ML estimates (not simulated directly):

ML-r2SCAN run on In4Te2Ir9Pd9 (R-3m) finished: shear modulus = 62 GPa